Machine-learning estimates for known or invented materials (not simulated directly):

PdAu₂Se₂S [Cc] by ML-HSE06 => E_form -0.2 eV/atom
CsP3O8 [Pmma] by ML-r²SCAN => E_form -2.3 eV/atom
Sn₂AlV₂ [P1̄] by ML-r²SCAN => E_form -0.1 eV/atom
Zn₄Mg₂Sc₃ [C2/m] by ML-r²SCAN => E_form -0.3 eV/atom